Estimates for ideal, clean interfaces

Task: estimate the ML-r²SCAN+rVV10 result for Fm-3m YH2(110) on Pnma PtSi(101).
Answer: work of interfacial separation 2.2 J/m^2

Task: estimate the ML-r²SCAN+rVV10 result for InTaO4(010) with a Sn(100) overlayer (remark: this method failed a lab check: a work of adhesion's change between two substrates).
Answer: work of separation (WoS) 0.8 J/m^2

Q: What does ML-r²SCAN+rVV10 give for SnO2-terminated BaSnO3(001) with a CuZn(110) overlayer (remark: this method failed a lab check: a work of adhesion's change between two substrates)?
A: The work of separation (WoS) is 1.5 J/m^2.

Q: What does ML-r²SCAN+rVV10 give for C49-type TiSi2(001) with a Ti(0001) overlayer (remark: this method has passed no lab check, and failed one on pairs that react)?
A: The work of separation (WoS) is 4.1 J/m^2.